Values estimated by a neural network for materials that may not exist (not first-principles results).

Task: estimate the ML model of a learned potential result for amorphous Rh76Si21Mg3 oxide.
Answer: mass per unit volume 4.0 g/cm3

Q: What does ML-DFT-r2SCAN give for the neutral oxygen vacancy in double perovskite Sr2ZnMoO6 (I4/m, #87) (in the oxygen-rich limit)?
A: The formation energy E_f is 4.6 eV.